Machine-learning estimates, not calculations

[ML-estimated hybrid DFT (HSE06)] monoclinic HfO2 (space group P21/c), Ca on Hf's site next to interstitial K (remark: shallow levels aren't counted): trap level Et − Ev (+1/−1) = 1.01 eV
[surrogate DFT (r2SCAN)] MgO, phosphorus interstitial migration, q=+1: migration barrier = 1.46 eV
[ML-estimated hybrid DFT (HSE06)] OZn, iodine-beryllium pair (I_{O}–Be_{i}) (remark: shallow levels aren't counted): trap depth Ec − Et (+3/+1) = 0.23 eV
[ML-estimated hybrid DFT (HSE06)] cubic C (space group Fd-3m), silver-tin pair (Ag_{C}–Sn_{C}): pair binding energy (positive if bound) for (Ag_{C}-Sn_{C})^-1 formed from Ag_{C}^-1 + Sn_{C}^0 = 3.34 eV
[ML-hybrid DFT (HSE06)] HfZrO4 (space group Pc), Cu on Hf's site next to N on O's site, an ordered alloy: pair binding energy (positive if bound) for Fermi level at the host's own trapped hole's level = 2.38 eV
[estimated hybrid DFT (HSE06)] tetragonal GeO2, chlorine-nitrogen pair (Cl_{O}–N_{i}) (remark: shallow levels aren't counted): trap level Et − Ev (+1/0) = 1.76 eV
[ML-DFT (r2SCAN)] α-quartz O2Si, selenium interstitial migration, q=+2: migration barrier = 0.59 eV
[estimated hybrid DFT (HSE06)] h-BN, gallium-cobalt pair (Ga_{B}–Co_{i}): pair binding energy (positive if bound) for (Ga_{B}-Co_{i})^0 formed from Ga_{B}^0 + Co_{i}^0 = 1.96 eV
[estimated DFT (r2SCAN)] Y2O3 (space group Ia-3), S migration by the vacancy mechanism, bixbyite, on O's site, paired with a vacancy of O, charge +2: migration barrier = 1.9 eV
[estimated hybrid DFT (HSE06)] beta-N4Si3 (space group P63/m), boron-potassium pair (B_{Si}–K_{i}): pair binding energy (positive if bound) for (B_{Si}-K_{i})^+1 formed from B_{Si}^0 + K_{i}^+1 = 0.61 eV
[ML-hybrid DFT (HSE06)] tetragonal HfO4Si (space group I41/amd), arsenic-gallium pair (As_{O}–Ga_{Hf}) (remark: shallow levels aren't counted): trap depth Ec − Et (−1/−2) = 3.63 eV
[surrogate hybrid DFT (HSE06)] AlN, magnesium-phosphorus pair (Mg_{Al}–P_{Al}) (remark: shallow levels aren't counted): trap level Et − Ev (−1/−3) = 5.42 eV
[surrogate hybrid DFT (HSE06)] monoclinic O2Zr, strontium-copper pair (Sr_{Zr}–Cu_{i}) (remark: shallow levels aren't counted): trap level Et − Ev (−1/−3) = 4.89 eV
[ML-estimated hybrid DFT (HSE06)] monoclinic GaInO4Zn (space group P2/m), calcium-calcium pair (Ca_{In}–Ca_{Zn}), an ordered alloy: pair binding energy (positive if bound) for EF at the CBM = 0.01 eV
[surrogate hybrid DFT (HSE06)] cuprite Cu2O, arsenic-beryllium pair (As_{O}–Be_{i}): pair binding energy (positive if bound) for EF at midgap = 1.61 eV
[ML-estimated DFT (r2SCAN)] rock-salt CTa, V_{C}-mediated K_{C} diffusion: migration barrier = 3.8 eV
[surrogate hybrid DFT (HSE06)] rhombohedral AlLaO3, silicon-cobalt pair (Si_{Al}–Co_{i}): pair binding energy (positive if bound) for neutral defects = 0.66 eV
[ML-estimated hybrid DFT (HSE06)] rutile O2Sn, beryllium-fluorine pair (Be_{i}–F_{i}): pair binding energy (positive if bound) for (Be_{i}-F_{i})^+1 formed from Be_{i}^+2 + F_{i}^-1 = 1.38 eV
[estimated hybrid DFT (HSE06)] 2H-MoS2 (space group P63/mmc), In on Mo's site next to P on S's site: pair binding energy (positive if bound) for (In_{Mo}-P_{S})^-2 formed from In_{Mo}^-1 + P_{S}^-1 = -0.38 eV
[estimated hybrid DFT (HSE06)] InP, complex formed by scandium substituting for indium and the vanadium interstitial: pair binding energy (positive if bound) for neutral defects = 0.24 eV
[ML-hybrid DFT (HSE06)] 4H-CSi, cadmium-manganese pair (Cd_{C}–Mn_{Si}) (remark: shallow levels aren't counted): trap depth Ec − Et (0/−1) = 1.63 eV
[ML-estimated hybrid DFT (HSE06)] α-Al2O3 (space group R-3c), carbon-chromium pair (C_{Al}–Cr_{i}): pair binding energy (positive if bound) for EF at the CBM = 3.67 eV
[ML-estimated hybrid DFT (HSE06)] Si, carbon-yttrium pair (C_{Si}–Y_{Si}): pair binding energy (positive if bound) for EF at the CBM = 1.08 eV
[ML-estimated hybrid DFT (HSE06)] β-Ga2O3, V_{Ga}-mediated Sr_{Ga} diffusion, q=-4: migration barrier = 2.38 eV